Properties predicted by machine learning for materials that may not exist (not first-principles results).

Compound & Space group & Theory & Result \\
\hline
Br6 K1 Ru1 Tl1 & P-31c, no. 163 & ML-HSE & high-frequency dielectric constant 4.39 \\
strontium scandium oxide (Sr$_2$Sc$_2$O$_5$) & C2/m, #12 & ML-HSE & high-frequency dielectric constant 3.43 \\
PrCrCO$_6$ & P-31c, #163 & ML-r2SCAN+U and HSE06 & high-frequency dielectric constant 4.03 \\
Sr$_3$Te$_2$As$_4$ & C2/c, #15 & ML-r²SCAN & ε$_∞$ (r2SCAN) 9.4 \\
C$_{22}$H$_{14}$N$_2$ & P-1, #2 & ML-HSE & high-frequency dielectric constant 3.28 \\
Zn$_3$Sb$_4$O$_{13}$ & P-1, #2 & ML-r²SCAN & high-frequency dielectric constant 4.12 \\
Sm3CuSiS7 & P63 & ML-r²SCAN & ε$_∞$ (r2SCAN) 6.84 \\
CrSb$_{15}$O$_{24}$ & Pm, #6 & ML-r²SCAN & ε$_∞$ (r2SCAN) 4.96 \\
potassium sodium telluride (KNaTe) & P4/nmm, #129 & ML-r²SCAN & ε$_∞$ (r2SCAN) 3.83 \\
KAl$_9$GaC$_2$N$_{13}$ & P-4n2, #118 & ML-r²SCAN & ε$_∞$ (r2SCAN) 3.94 \\
lanthanum copper selenide (La$_2$CuSe$_4$) & P2$_1$/c, #14 & ML-r²SCAN & high-frequency dielectric constant 8.9 \\
zinc indium selenide (Zn$_4$In$_6$Se$_{13}$) & I-43m, #217 & ML-r²SCAN & high-frequency dielectric constant 6.83 \\